Machine-learning estimates, not calculations

Within ML-estimated HSE06, fluorine at an oxygen site paired with a nitrogen atom at an interstitial site in α-quartz SiO2 (P3221) is found to have a binding energy (attraction positive) for F_O(+1) + N_i(-1) → F_O–N_i(0) of 3.73 eV.